# Surrogate-model predictions for materials that may not exist (not calculations)

When CaSbSr (P2$_{1}$/m, no. 11) is calculated with ML-r2SCAN+rVV10, the bare plasma frequency ω$_{pl}$ is 1.01 eV. When Y2In3 (C2/m) is calculated with ML-r2SCAN, from the Fermi surface, the average plasma frequency ω$_{p}$ is 3.24 eV. We ran ML-r2SCAN on AsCHfTa (P6$_{3}$mc, no. 186) and found that its bare plasma frequency ω$_{pl}$ is 2.89 eV. We ran ML-r2SCAN on NbTiY (R3m, no. 160) and found that its bare plasma frequency ω$_{pl}$ is 2.59 eV. When Zn6Ag3Ge3Rh2Au (Pmmm) is calculated with ML-r2SCAN, the bare plasma frequency ω$_{pl}$ is 5.13 eV. When CMnRh$_{3}$ (Pm$\bar{3}$m, no. 221) is calculated with ML-r2SCAN, the bare plasma frequency ω$_{pl}$ is 3.52 eV. We ran ML-r2SCAN on AuLa$_{2}$Pd$_{3}$Si$_{4}$ (P$\bar{4}$m2, no. 115) and found that its bare plasma frequency ω$_{pl}$ is 4.80 eV. We ran ML-r2SCAN on Nb$_{5}$RuTa$_{4}$ (P4/mmm, no. 123) and found that its bare plasma frequency ω$_{pl}$ is 6.56 eV. We ran ML-r2SCAN on LaAl4Si3 (P-1) and found that its bare plasma frequency ω$_{pl}$ is 4.32 eV. When Au$_{5}$InSc$_{5}$Ti$_{5}$ (P4/mmm, no. 123) is calculated with ML-r2SCAN, the bare plasma frequency ω$_{pl}$ is 2.38 eV. We ran ML-r2SCAN on MgNi3B (R-3m) and found that its bare plasma frequency ω$_{pl}$ is 3.55 eV. When Mn$_{4}$TiZr (C2/m, no. 12) is calculated with ML-r2SCAN, the bare plasma frequency ω$_{pl}$ is 2.20 eV. When CdCo$_{6}$Mg$_{3}$TlZr$_{11}$ (P4mm, no. 99) is calculated with ML-r2SCAN, from the Fermi surface, the average plasma frequency ω$_{p}$ is 2.33 eV. When SSe$_{3}$SiSn$_{3}$V$_{12}$ (Cmmm, no. 65) is calculated with ML-r2SCAN, the bare plasma frequency ω$_{pl}$ is 1.62 eV. We ran ML-r2SCAN on Ti2Al3CoRe6W4 (P1) and found that its bare plasma frequency ω$_{pl}$ is 2.42 eV. When Sn$_{3}$Ti$_{2}$V (P6$_{3}$/mmc, no. 194) is calculated with ML-r2SCAN, the bare plasma frequency ω$_{pl}$ is 2.10 eV. We ran ML-r2SCAN on Hf$_{5}$MgPd$_{6}$ (Immm, no. 71) and found that its bare plasma frequency ω$_{pl}$ is 3.76 eV. When NaNi$_{4}$P$_{3}$ (P4/mmm, no. 123) is calculated with ML-r2SCAN, the intraband plasma energy at the r2SCAN level is 4.78 eV. We ran ML-r2SCAN+rVV10 on La$_{3}$RaSe$_{4}$ (P6$_{3}$/mmc, no. 194) and found that its bare plasma frequency ω$_{pl}$ is 3.25 eV. We ran ML-r2SCAN on CuMg$_{4}$Ti$_{5}$ (Pmmn, no. 59) and found that its bare plasma frequency ω$_{pl}$ is 2.30 eV. When As$_{2}$Se$_{6}$Sn$_{3}$ (I$\bar{4}$m2, no. 119) is calculated with ML-r2SCAN+rVV10, the bare plasma frequency ω$_{pl}$ is 1.42 eV. We ran ML-r2SCAN on Mo$_{4}$TiV (C2/m, no. 12) and found that its bare plasma frequency ω$_{pl}$ is 6.10 eV. When Sc3TeCu (Cmcm) is calculated with ML-r2SCAN, the bare plasma frequency ω$_{pl}$ is 2.33 eV. We ran ML-r2SCAN+rVV10 on Ca$_{2}$InLaN (P4/mmm, no. 123) and found that its bare plasma frequency ω$_{pl}$ is 2.86 eV. When Al2Ru3W3 (Pmmm) is calculated with ML-r2SCAN, the bare plasma frequency ω$_{pl}$ is 3.93 eV. We ran ML-r2SCAN on CuSi$_{3}$Y$_{2}$ (Fmmm, no. 69) and found that its bare plasma frequency ω$_{pl}$ is 3.11 eV. When Y4Sc8Bi3Te6As3 (P21/m) is calculated with ML-r2SCAN+rVV10, from the Fermi surface, the average plasma frequency ω$_{p}$ is 2.33 eV. When Pd5Pt6Zn (Immm) is calculated with ML-r2SCAN, the bare plasma frequency ω$_{pl}$ is 4.57 eV. When Zr2IrNi (Pmc21) is calculated with ML-r2SCAN, the bare plasma frequency ω$_{pl}$ is 3.14 eV. When Al$_{4}$Au$_{4}$Sr$_{3}$ (P$\bar{4}$m2, no. 115) is calculated with ML-r2SCAN, the bare plasma frequency ω$_{pl}$ is 4.09 eV. When FeY$_{5}$ (C2/m, no. 12) is calculated with ML-r2SCAN, the bare plasma frequency ω$_{pl}$ is 1.79 eV. We ran ML-r2SCAN on N$_{20}$Ti$_{19}$ (P4/mmm, no. 123) and found that its bare plasma frequency ω$_{pl}$ is 5.39 eV.